Machine-learning estimates, not calculations

[ML-predicted HSE06] beta-Si3N4 [P63/m], S on the N sublattice adjacent to substitutional P on the Si site: neutral complex dissociation energy = 3.66 eV